Machine-learning estimates, not calculations

Co$_2$MnGe(110)/PrPt$_2$(100) by ML-estimated r2SCAN+rVV10 => work of interfacial separation 3.21 J m⁻²
TiRu(111)/CoSi$_2$(110) by ML-estimated r2SCAN+rVV10 => work of interfacial separation 4.48 J m⁻²
P63/mmc Ti2GaC(0001) on I4/mmm MoSi2(001) by ML-estimated r2SCAN+rVV10 => work of interfacial separation 4.65 J m⁻²
Ti$_8$Se$_3$(001)/HfGe$_2$(021) by ML-estimated r2SCAN+rVV10 => work of interfacial separation 2.59 J m⁻²
Sn(101)/rhombohedral CuAlO$_2$(01$\bar{1}$2) by ML-estimated r2SCAN+rVV10 (remark: this method failed a lab check: work of separation) => work of interfacial separation 0.58 J m⁻²
interface between Al(001) and TiAl-terminated Ti$_3$AlN(001) (antiperovskite structure) by ML-estimated r2SCAN+rVV10 (remark: this method has passed no lab check, and failed one on pairs that react) => work of separation (WoS) 2.46 J m⁻²
K$_2$HgO$_2$(001)/Ca$_2$GeO$_4$(010) by ML-estimated r2SCAN+rVV10 => work of interfacial separation 0.84 J m⁻²
Pd(110)/NaYS$_2$(0001) by ML-estimated r2SCAN+rVV10 (remark: this method failed a lab check: work of separation) => work of interfacial separation 0.98 J m⁻²